Properties predicted by machine learning for real and hypothetical materials (not simulated directly).

Selenium substituting for sulfur (SeS) in CaS in #225 (in the growth that favours it most) was studied in ML-r²SCAN with HSE06 band edges (remark: further charges may be stable), where its formation energy with Fermi level in mid gap equals 0.1 eV.
CoPt₅Sn₃(115) in #38 was studied in ML-r²SCAN, where its surface energy equals 1.1 J/m².
Within ML-r²SCAN, Bi₅NiPd₁₀Te₇ in #8 is found to have a shear modulus of 23 GPa.
Within ML-r²SCAN, amorphous ZrO₂/In₂O₃/Ga₂O₃-doped SnO₂ (13 mol% ZrO₂, 4.9 mol% In₂O₃ and 3.2 mol% Ga₂O₃) (remark: a learned potential made the glass) is found to have a static dielectric constant of 15.
Within ML-r²SCAN, Al as a dilute alloying solute in Cu is found to have a heat of solution from its element of -0.8 eV.
Within ML-r²SCAN, a neutral yttrium monovacancy (VY) in YFeAl in #38 (Y-rich) is found to have a defect formation energy of 2.8 eV.
Within ML-r²SCAN, Mn₃FeS₄ in #215 is found to have an electronic permittivity by r2SCAN of 6.1.
Cu3InSe4 in I-42m was studied in ML-r²SCAN, where its plasma energy in r2SCAN equals 3.6 eV.
Ga₂GeAs₂Se₈ in #44 (at 300 K) was studied in ML-r²SCAN+rVV10, where its isotopically pure lattice thermal conductivity equals 1.2 W/(m K).
Zr₉SiTe₁₅ in #33 was studied in ML-r²SCAN, where its plasma frequency equals 1.5 eV.
Within ML-r²SCAN, Sr₂Ac₂MgZr₃O₁₂ in #1 is found to have a mean lattice thermal conductivity with one isotope of each element at 300 K by the Boltzmann equation in r2SCAN of 2.4 W/(m K).
Within ML-r²SCAN+rVV10, a neutral selenium monovacancy (VSe) in Ta₄SiSe₈ in #216 (Se-rich) is found to have a defect formation energy of 3.0 eV.
Within ML-r²SCAN+rVV10 with HSE06 band edges, trigonal magnesium chloride (0001) on top of orthorhombic calcium zirconate (100) is found to have a valence offset (film less substrate) of -1.9 eV.
Within ML-r²SCAN+rVV10, Fm-3m Al(100) on I-42m Cu2ZnGeSe4(001) (remark: this method failed a lab check) is found to have a work of separation of 1.0 J/m².
Within ML-r²SCAN, La₅Ba₃Co in #193 is found to have a shear modulus of 9 GPa.
Within ML-r²SCAN with HSE06 band edges, O vacancy in Ni3WO6 in R-3 (remark: further charges may be stable) is found to have a transition level above valence band (+1/0) of 2.9 eV.